Surrogate-model predictions

Q: What does surrogate HSE06 give for a substitutional Ti impurity at the Be site adjacent to a substitutional C impurity at the Be site (Ti_Be–C_Be) in α-BeO (remark: shallow levels aren't counted)?
A: The ε(0/2−) − Ev is 7 eV.

Q: What does surrogate HSE06 give for N at an interstitial site adjacent to a substitutional In impurity at the C site (N_i–In_C) in 4H-SiC (remark: shallow levels aren't counted)?
A: The ε(+/0) − Ev is 1.06 eV.